Machine-learning estimates, not calculations

W on Hf's site next to interstitial vanadium (V, which isn't a vacancy) in HfO2 [Pca21] was studied in ML-estimated HSE06 (remark: shallow levels aren't counted), where its E_CBM - E(5+/4+) equals 3.83 eV.